These calculated values have been blurred a little, so none is exact.

With approximate HSE06 + SOC, the hole barrier from the first layer into the second for the GaP₀.₂₅Sb₀.₇₅/In₀.₆₈₇₅Al₀.₃₁₂₅As heterojunction on a (001) InP substrate is 0.50 eV.
If approximate dielectric-dependent hybrid + SOC is used for the β-Al₀.₅Ga₁.₅O₃/β-Al₁.₂₅Ga₀.₇₅O₃ heterojunction on a (2̄01) β-Al₁.₂₅Ga₀.₇₅O₃ substrate (remark: this method failed a lab check: barrier for holes), the resulting hole barrier from the first layer into the second is about 0.3 eV.
The approximate HSE06 + SOC functional places the hole barrier from the first layer into the second for the GaAs₀.₄₃₇₅Sb₀.₅₆₂₅/In₀.₆₂₅Ga₀.₃₇₅As heterojunction on a (110) InP substrate at 0.34 eV.
With the approximate dielectric-dependent hybrid + SOC functional, the hole barrier from the first layer into the second for β-Al0.5Ga1.5O3/β-AlIn0.25Ga0.75O3 on β-Al0.5Ga1.5O3(001) (remark: this method failed a lab check: barrier for holes) works out to 0.24 eV.
The hole barrier from the first layer into the second obtained with approximate HSE06 + SOC for Zn0.0625Cd0.9375Se/AlSb on GaSb(110) is -1.21 eV.
As for the InP/In₀.₄₃₇₅Al₀.₅₆₂₅As heterojunction on a (001) InP substrate, the hole barrier from the first layer into the second with approximate HSE06 + SOC comes out at -0.1 eV.
Question: For the Ge/MgS₀.₉₃₇₅Se₀.₀₆₂₅ heterojunction on a (110) GaAs substrate, what is the hole barrier from the first layer into the second in approximate HSE06 + SOC? Answer: 3.0 eV.
Within approximate HSE06 + SOC, the hole barrier from the first layer into the second for the Zn₀.₉₃₇₅Cd₀.₀₆₂₅S₀.₃₇₅Se₀.₆₂₅/GaAs heterojunction on a (110) GaAs substrate comes to about -0.95 eV.
If approximate HSE06 + SOC is used for the In₀.₈₇₅Al₀.₁₂₅As/InAs₀.₁₈₇₅P₀.₈₁₂₅ heterojunction on a (001) InAs₀.₁₈₇₅P₀.₈₁₂₅ substrate, the resulting hole barrier from the first layer into the second is about 0.18 eV.
Applied to the Al₀.₈₁₂₅Ga₀.₁₈₇₅As/In₀.₁₂₅Ga₀.₈₇₅As heterojunction on a (001) GaAs substrate, approximate HSE06 + SOC gives the hole barrier from the first layer into the second as -0.54 eV.
The short answer is that the approximate HSE06 + SOC hole barrier from the first layer into the second for the Si₀.₀₆₂₅Ge₀.₉₃₇₅/Si₀.₅Ge₀.₅ heterojunction on a (001) Si₀.₅Ge₀.₅ substrate is about 0.56 eV.
What does approximate HSE06 + SOC give for the hole barrier from the first layer into the second of the In₀.₃₁₂₅Ga₀.₆₈₇₅As₀.₃₁₂₅Sb₀.₆₈₇₅/InAs₀.₉₃₇₅Sb₀.₀₆₂₅ heterojunction on a (001) GaSb substrate? about 0.45 eV.
Applied to β-Ga2O3/β-Al1.5In0.5O3 on β-Al1.5In0.5O3(−201) (remark: this method failed a lab check: barrier for holes), approximate dielectric-dependent hybrid + SOC gives the hole barrier from the first layer into the second as about 0.06 eV.
For In0.5625Ga0.4375P/Si0.09375Ge0.90625 on Ge(110), the approximate HSE06 + SOC hole barrier from the first layer into the second is about -0.8 eV.
The short answer is that the approximate HSE06 + SOC hole barrier from the first layer into the second for the ZnTe/MgSe₀.₇₅Te₀.₂₅ heterojunction on a (001) InP substrate is about 1.3 eV.
For the hole barrier from the first layer into the second of the Al₀.₈₇₅Ga₀.₁₂₅As/AlAs₀.₃₁₂₅P₀.₆₈₇₅ heterojunction on a (001) GaAs substrate, approximate HSE06 + SOC yields 0.3 eV.
